Machine-learning estimates, not calculations

Crystal & Method & Interfacial work of separation [J m⁻²] \\
\hline
film of Na(100) on Cr$_3$C(001) & ML-predicted r²SCAN+rVV10 & 1.33 \\
film of ZnO(11$\bar{2}$0) on SrCaSn(001) & ML-predicted r²SCAN+rVV10 & 1.45 \\